Estimates, from a fitted model

ML-estimated atomic volume [Å³/atom]
Y2TeSe3O12: 14.4
Fe2ReH13C6Cl2O11: 11.1
NaRhF4: 12.6
Ca3Bi0.7Pb0.3N: 23
OsH5C2O3: 10.2
ZrIr3C (Pm-3m, #221): 13.8
Li7Pd4F15: 11.6
CaLaCrTiS6: 20
LiZr2BiO6: 12.9
Co0.71Fe0.29Ga3: 15.6
Sn0.4Al0.6: 23
Ag2NaVF6: 13.3
K2Li14Sm3O14: 11.0
CuGeH12O6F6: 9.0
Ba2HoPtO6 (P21/c, #14): 14.6
CaOTi2V2: 15.8
BaC: 30
BH5BrNO5F4: 11.1
Rb2BeB9Se9: 22
RbAlSe2: 31
CsSbCO2F2.6Cl0.4: 18.8
Cd12Hg8Te15Se4S: 32
La9CrInCo3Br12: 30
Ir0.96Pd0.04: 14.2